According to ML-r2SCAN+rVV10, Ag2Ba2La2S3Se3 in P4mm, tetragonal (at 300 K) has a κL,c of 0.82 W/m·K.
According to ML-r2SCAN+rVV10, BH19C21N16 in P1 has a hole DOS effective mass of 10.6 m_0.
According to ML-HSE06 + spin-orbit coupling, BeGe2N4Zn in I-42m, tetragonal has a hole DOS effective mass of 2.00 m_0.
According to ML-r²SCAN, TiCr2Ga4 in I4/mmm has a reflectivity at 450 nm of 49.5 %.
At the ML-r²SCAN level, La3Ru3Zn in P21/m shows a reflectivity at 550 nm of 57.0 %.
At the ML-r²SCAN level, SrCa2La3Ge8Pt6 in R-3m shows a predicted energy gap including spin-orbit interaction of 0.00 eV.
At the ML-r²SCAN level, Au5Cu2Pd5 in C2/m, monoclinic shows a stiffness matrix element C11 of 227 GPa.
According to ML-r2SCAN+rVV10 and r2SCAN, C18H6F10 in P-1 has a position of the strongest infrared absorption band of 1454 cm^-1.
According to ML-r²SCAN, Al2La5Te in I4/mcm, tetragonal has a N(EF) of 0.85 per eV per atom.
At the ML-HSE06 level, Cs2Bi2(SeO3)3F2 in Cm shows a refractive index of 1.86.
According to ML-r²SCAN, BaInZn in C2/m, monoclinic has an ε2 at 3 eV excluding the intraband (Drude) term of 12.9.
According to ML-r²SCAN, Co20Fe3Ni9Pt6W2 in Pmmm, orthorhombic has a stiffness matrix element C13 of 163 GPa.
At the ML-r2SCAN+rVV10 level, Ag2Al2S2SiTe4 in C2, monoclinic (at 300 K) shows a κL,c of 0.88 W/m·K.
At the ML-r²SCAN level, Ir4Zn in I4/m, tetragonal shows a stiffness matrix element C33 of 450 GPa.
At the ML-r2SCAN, against HSE06's band edges level, Cd on In's site in InAlP2 in P-4m2 shows a deepest defect level measured from the nearest band edge of 0.209 eV.
At the ML-r²SCAN level, Y2SiO4(CO3) in P-1 (at 300 K) shows an anharmonic linewidth/frequency (heat-capacity-weighted, %) of 1.80.
At the ML-r²SCAN level, CaCu3 in Ama2, orthorhombic shows an ε2 at 1.25 eV excluding the intraband (Drude) term of 23.0.
At the ML-r²SCAN level, Ga8Co5Sb4Ru5 in P-1 shows an ε2 at 5 eV excluding the intraband (Drude) term of 12.7.
At the ML-r2SCAN + spin-orbit coupling level, ordered Rb0.75K0.25Cl in Cmmm, orthorhombic shows a spin-splitting energy ΔE (VB) of 0.00 meV.
At the ML-r²SCAN level, ScGe2Ti2 in P4/mbm shows a plasmonic quality factor −ε1/ε2 at 633 nm of 0.00.
According to ML-r2SCAN+rVV10, against HSE06's band edges, Si on P's site in Al2BiP in I-42d has a deepest defect level measured from the nearest band edge of 0.328 eV.
According to ML-r2SCAN+rVV10, Im-3m Ta(110) on R-3c FeBO3(0001) has a smallest cross-interface atomic separation of 2.04 Å.
According to ML-r2SCAN+rVV10, C3H6BiI2BS2 in C2/c has a predicted Eg^dir of 2.48 eV.
According to ML-r²SCAN, CuGa3Ti4Y2 in P-4m2, tetragonal has a worst-axis resistivity scaling figure of merit ρ0 × λ of 66 ×10⁻¹⁶ Ω m².